Predictions of a model fitted to DFT for known or invented materials:

orthorhombic Rh₃Ir₃Mg₃Ba₂ (space group No. 65)
functional: ML-r2SCAN
intraband plasma frequency: 3.36 eV

orthorhombic YSr₁₀Te₈C₃ (space group No. 25)
functional: ML-r2SCAN+rVV10
intraband plasma frequency: 1.22 eV

orthorhombic Hf₄O₃ (space group No. 65)
functional: ML-r2SCAN
intraband plasma frequency: 3.80 eV

orthorhombic Zn₈Cu₂Pd (space group No. 44)
functional: ML-r2SCAN
intraband plasma frequency: 6.96 eV

LaPd3 (space group R-3m)
functional: ML-r2SCAN
intraband plasma frequency: 2.88 eV

tetragonal BiAg₂CaAs (space group No. 129)
functional: ML-r2SCAN+rVV10
intraband plasma frequency: 4.58 eV

tetragonal Sn₃In₃V₈Ti₂ (space group No. 139)
functional: ML-r2SCAN
intraband plasma frequency: 1.76 eV

Ir5RhNi2 (space group I4mm)
functional: ML-r2SCAN
intraband plasma frequency: 5.01 eV

Fe2Ni3Pt3 (space group Pmmm)
functional: ML-r2SCAN
intraband plasma frequency: 5.43 eV

monoclinic S₂IrSc₂ (space group No. 12)
functional: ML-r2SCAN
intraband plasma frequency: 2.72 eV

cubic InZnFeLa (space group No. 216)
functional: ML-r2SCAN
intraband plasma frequency: 3.32 eV

orthorhombic Zn₅Au₆Ag (space group No. 65)
functional: ML-r2SCAN
intraband plasma frequency: 8.39 eV

monoclinic Tb₃Sc₃Si₄Ni₄As₂ (space group No. 6)
functional: ML-r2SCAN
intraband plasma frequency: 2.27 eV

AcLa3As6Pd8Se2 (space group P-4m2)
functional: ML-r2SCAN
intraband plasma frequency: 3.23 eV

tetragonal Sc₂ThGe₂ (space group No. 129)
functional: ML-r2SCAN
intraband plasma frequency: 2.62 eV

rhombohedral Fe₃AlTaSi₁₀ (space group No. 166)
functional: ML-r2SCAN
plasma energy ħω_p (r2SCAN): 2.44 eV

tetragonal Sn₈MgCa₂ (space group No. 123)
functional: ML-r2SCAN
intraband plasma frequency: 5.30 eV

MgZr3Nb8GaFe3 (space group Cmmm)
functional: ML-r2SCAN
intraband plasma frequency: 2.84 eV

triclinic ZnRhNiBa (space group No. 2)
functional: ML-r2SCAN
intraband plasma frequency: 2.78 eV

tetragonal Rh₃Ag₅Ni₆Fe₄In₂N₅ (space group No. 123)
functional: ML-r2SCAN
intraband plasma frequency: 2.66 eV

monoclinic V₂AgS₄ (space group No. 12)
functional: ML-r2SCAN
intraband plasma frequency: 1.44 eV

Ti5VPtRh3 (space group P4/mmm)
functional: ML-r2SCAN
intraband plasma frequency: 3.68 eV

tetragonal ZnAu₂Sr₃ (space group No. 123)
functional: ML-r2SCAN
intraband plasma frequency: 5.11 eV

orthorhombic Ru₂Ir₃Co₅In₁₀ (space group No. 38)
functional: ML-r2SCAN
intraband plasma frequency: 2.65 eV